Within ML-r2SCAN+rVV10, PbAu2O5 in Pmn21, no. 31 is found to have an E_f of -0.4 eV/atom.